Machine-learning estimates, not calculations

Q: What does estimated HSE06 give for the Al_Hf-Cd_Hf pair in monoclinic HfO2 (remark: shallow levels aren't counted)?
A: The -1/-3 thermodynamic level below the CBM is 3.91 eV.

Task: estimate the ML-HSE06 result for the 1NN complex of the In-on-Zr substitution with substitutional W on the Zr site in monoclinic ZrO2 (space group P21/c) (remark: shallow levels aren't counted).
Answer: charge transition level (-1/-2) below the conduction band minimum 0.21 eV

Task: estimate the surrogate r2SCAN result for Nb migration by the interstitial mechanism in InP (space group F-43m) (zinc-blende, charge +4).
Answer: migration barrier 2.18 eV

Q: What does estimated HSE06 give for the F_i defect directly beside one Sr atom in place of a host Ge atom in diamond-cubic Ge (space group Fd-3m)?
A: The association energy for Sr_Ge(0) + F_i(-1) → Sr_Ge–F_i(-1) is 1.17 eV.

Task: estimate the estimated HSE06 result for a Cl atom occupying an O site beside a Be atom occupying an Al site in α-Al2O3 (remark: shallow levels aren't counted).
Answer: depth of the +1/0 level below the CBM 7.28 eV

Q: What does ML-HSE06 give for the Ti_Ga substitutional defect and O at a site normally held by As side by side in cubic GaAs (remark: shallow levels aren't counted)?
A: The 0/-1 level below the conduction band minimum is 0.25 eV.

Task: estimate the surrogate HSE06 result for a nearest-neighbor pair of a Co atom at an interstitial site and Sn at a Zn site in InGaZnO4 (space group P2/m) (an ordered alloy) (remark: shallow levels aren't counted).
Answer: location of ε(+4/+3) above the valence band edge 1.15 eV

Task: estimate the ML-HSE06 result for B on Si's site next to Y on Si's site in β-Si3N4 (remark: shallow levels aren't counted).
Answer: energy of the +1/0 transition above the valence band top 0.16 eV

Q: What does ML-predicted HSE06 give for the La_Al-Sn_Al pair in wurtzite AlN (remark: shallow levels aren't counted)?
A: The thermodynamic charge transition level (+2/+1) from the valence band is 0.14 eV.

Q: What does ML-predicted HSE06 give for S on the F sublattice paired with one Sb atom in place of a host Ca atom at nearest-neighbour distance in cubic CaF2 (remark: shallow levels aren't counted)?
A: The energy of the -2/-4 transition above the valence band top is 9.14 eV.

Task: estimate the surrogate HSE06 result for interstitial Li paired with an extra, interstitial O atom in 2H-WSe2.
Answer: pair binding energy for a Fermi level at mid-gap 0.28 eV

Q: What does ML-HSE06 give for Sn on Zn's site next to interstitial Zn in wurtzite ZnO?
A: The binding energy evaluated at mid-gap is -1.9 eV.

Q: What does ML-HSE06 give for Fe_int with charge +3 in BeO (wurtzite)?
A: The hopping barrier for long-range diffusion is 1.6 eV.

Q: What does ML-estimated HSE06 give for the Re-on-C substitution and interstitial H on neighbouring sites in 4H-SiC (space group P63mc) (remark: shallow levels aren't counted)?
A: The +1/0 ionization level above the VBM is 2.12 eV.

Q: What does estimated HSE06 give for Fe substituting for Si next to S at an O site in alpha-quartz SiO2 (space group P3221) (remark: shallow levels aren't counted)?
A: The ε(+2/+1) above the valence band maximum is 0.92 eV.

Q: What does surrogate HSE06 give for one Se atom in place of a host N atom adjacent to Sn on the Ga sublattice in wurtzite GaN?
A: The charge-conserving binding energy for Se_N(+1) + Sn_Ga(+1) → Se_N–Sn_Ga(+2) is -0.85 eV.

Q: What does ML-HSE06 give for one Cl atom in place of a host Se atom paired with O on the Se sublattice at nearest-neighbour distance in zinc-blende ZnSe (space group F-43m)?
A: The binding energy (positive if they attract) (between neutral defects) is 0.15 eV.

Q: What does surrogate HSE06 give for a complex of N in place of one S atom and Zr in place of one W atom in 2H-WS2 (space group P63/mmc)?
A: The energy gain upon N_S(0) + Zr_W(-1) → N_S–Zr_W(-1) is 0.54 eV.

Task: estimate the ML-estimated r2SCAN result for Zr migration by the interstitial mechanism in LaAlO3 (space group R-3c) (rhombohedral, charge +4).
Answer: migration barrier 2.89 eV

Task: estimate the ML-predicted r2SCAN result for Cd_i in the +2 charge state in SiGe (ordered zinc-blende).
Answer: migration barrier 0.57 eV

Task: estimate the ML-predicted HSE06 result for the 1NN complex of interstitial H with the Fe interstitial in rutile GeO2 (space group P42/mnm).
Answer: stabilization energy of the pair in Fe_i(+3) + H_i(+1) → Fe_i–H_i(+4) -0.96 eV

Q: What does ML-predicted HSE06 give for Mo on Ga's site next to N on O's site in β-Ga2O3?
A: The binding energy for Mo_Ga(+3) + N_O(+1) → Mo_Ga–N_O(+4) is -0.82 eV.

Q: What does surrogate HSE06 give for H in an interstitial position adjacent to vanadium in an interstitial position in C-type Sc2O3 (remark: shallow levels aren't counted)?
A: The transition level above valence band (+3/+2) is 2.8 eV.

Task: estimate the surrogate HSE06 result for Hf on B's site next to S on N's site in cubic BN.
Answer: E_B (neutral) 1.92 eV

Q: What does ML-estimated r2SCAN give for mobile interstitial Ru, q = +2 in AlAs (zinc-blende)?
A: The diffusion barrier is 1.51 eV.

Task: estimate the ML-HSE06 result for Pd at a site normally held by C with Al substituting for C as its nearest neighbour in diamond (remark: shallow levels aren't counted).
Answer: transition level above valence band (-1/-2) 4.38 eV

Q: What does surrogate HSE06 give for the N_Si-Sc_Si pair in diamond cubic Si (space group Fd-3m)?
A: The charge-neutral pair binding energy is 2.26 eV.

Q: What does surrogate r2SCAN give for the +2 state of interstitial Be in SnO (tetragonal)?
A: The migration energy is 0.73 eV.

Task: estimate the ML-r2SCAN result for the P interstitial carrying total charge +1 in MoS2 (bulk 2H).
Answer: migration energy 0.89 eV

Task: estimate the ML-predicted HSE06 result for one Ca atom in place of a host Y atom adjacent to substitutional Sc on the Y site in cubic Y2O3 (space group Ia-3).
Answer: complex binding energy, Ca_Y(0) + Sc_Y(+1) → Ca_Y–Sc_Y(+1) 0.41 eV

Task: estimate the estimated HSE06 result for the Mg_Cd-K_i complex in zinc-blende CdTe.
Answer: binding energy (positive if they attract) (between neutral defects) 0.07 eV

Q: What does surrogate HSE06 give for the Na_B-Ta_B complex in cubic BAs?
A: The neutral binding energy is 2.08 eV.